Surrogate-model predictions

zinc-blende GaAs [F-43m], Cu on the Ga sublattice with one F atom in an interstitial position as its nearest neighbour by ML-predicted HSE06 → Fermi-level-dependent binding energy at the conduction band's bottom -0.59 eV
α-Al2O3, F substituting for O with Se at a site normally held by O as its nearest neighbour by ML-HSE06 → binding energy in the neutral charge state 0.68 eV
Hf0.5Zr0.5O2 in hafnia's polar orthorhombic form, with Hf and Zr in alternate (001) planes, C_Hf-Sr_Hf complex by estimated HSE06 → binding energy for C_Hf(-4) + Sr_Hf(-2) → C_Hf–Sr_Hf(-6) -0.42 eV
beta-Ga2O3 [C2/m], N on O's site next to Ta on Ga's site by ML-HSE06 → binding energy (positive if they attract) (N_O(-1) + Ta_Ga(+2) → N_O–Ta_Ga(+1)) 1.27 eV
litharge-type SnO, Si_Sn substitutional defect paired with an extra N atom between lattice sites at nearest-neighbour distance by estimated HSE06 → binding energy of the complex formed via Si_Sn(0) + N_i(-1) → Si_Sn–N_i(-1) 0.52 eV
diamond cubic Si [Fd-3m], complex of an Al_Si substitution and gallium replacing a silicon atom by surrogate HSE06 → neutral complex dissociation energy 0.6 eV
α-quartz SiO2, Hf_Si-P_O complex by estimated HSE06 → defect-pair binding energy for Hf_Si(0) + P_O(-1) → Hf_Si–P_O(-1) 0.41 eV
monoclinic HfO2, Mo-on-Hf substitution next to a single Y atom replacing Hf by ML-estimated HSE06 → E_B (neutral) 3.08 eV